These calculated values have been blurred a little, so none is exact

According to approximate HSE, C on O's site next to interstitial Li in α-quartz SiO2 [P3221] (remark: C_O–Li_i(+1) is lower with its parts further apart) has a transition level above valence band (+1/0) of 2.9 eV.